Ca2Ni4Ga3Si [P-4m2]
functional: ML-DFT (r2SCAN)
room-temperature resistivity: 24.0 μΩ cm

NaLu2Se3 [P63/mmc]
functional: ML-DFT (r2SCAN)
room-temperature resistivity: 59 μΩ cm

CaAu2Ge2 [I4/mmm]
functional: ML-DFT (r2SCAN)
room-temperature resistivity: 20.4 μΩ cm

Sc6Sb3AsSe2 [C2/m]
functional: ML-DFT (r2SCAN)
room-temperature resistivity: 24.6 μΩ cm